Learned estimates of DFT results for known or invented materials (not calculations).

compound  symmetry  case  theory  remark  estimated energy gap at the surface [eV]
marcasite sodium superoxide  -  (010) slab  ML-r²SCAN  -  0.4
CsBC3BrF9  P213  (201) surface  ML-r²SCAN  -  6.1
monoclinic C12H14N6O  No. 9  (13-3) slab  ML-r²SCAN  -  3.0
monoclinic TcSbO2Cl8  No. 14  (110) slab  ML-r²SCAN+rVV10  -  1.5
rhombohedral SrCr2Ge2O8  No. 160  (01-18) slab  ML-r²SCAN  -  1.4
triclinic ruthenium tungsten telluride RuW2Te4  No. 1  (010) slab  ML-r²SCAN  -  0.3
cubic RhSbSe  No. 198  (110) slab  ML-r²SCAN  -  0.1
monoclinic MnGa2TeO6  No. 15  (110) slab  ML-r²SCAN  -  2.1
monoclinic lanthanum zinc yttrium oxide LaZnY5O10  No. 14  (001) slab  ML-r²SCAN  -  3.3
monoclinic thorium tetrachloride  No. 13  (11-1) slab  ML-r²SCAN+rVV10  -  4.3
monoclinic Ba2Yb(InO3)2Cl  No. 11  (001) slab  ML-r²SCAN  -  0.8
orthorhombic cesium samarium zinc telluride CsSmZnTe3  No. 63  (011) slab  ML-r²SCAN+rVV10  4f levels left out  1.5
trigonal In2O2(CN2)  No. 164  (11-22) slab  ML-r²SCAN  -  1.6
tetragonal Sr2GeO3Cl2  No. 87  (301) slab  ML-r²SCAN  -  4.3
Sr3Al2As4  C2/c  (130) surface  ML-r²SCAN+rVV10  -  1.5
monoclinic magnesium cobalt oxide Mg5CoO6  No. 12  (131) slab  ML-r²SCAN  -  3.0
trigonal magnesium zinc arsenide MgZn2As2  No. 164  (0001) slab  ML-r²SCAN  -  0.6
Ca2FeTaO6  P21/c  (10-1) surface  ML-r²SCAN+U  -  2.2
tetragonal holmium orthovanadate  No. 141  (110) slab  ML-r²SCAN  4f levels left out  3.0
La2NiO4  Cmce  (110) surface  ML-r²SCAN  -  1.9
monoclinic lead hafnium oxide PbHf3O7  No. 11  (100) slab  ML-r²SCAN  -  3.3
cubic ordered Ge0.5Si0.5O2  No. 216  (110) slab  ML-r²SCAN  -  3.2
monoclinic actinium gallium oxide Ac4Ga2O9  No. 14  (011) slab  ML-r²SCAN  -  2.8
monoclinic ordered BeGeAs1.5P0.5  No. 5  (20-1) slab  ML-r²SCAN+rVV10  -  0.5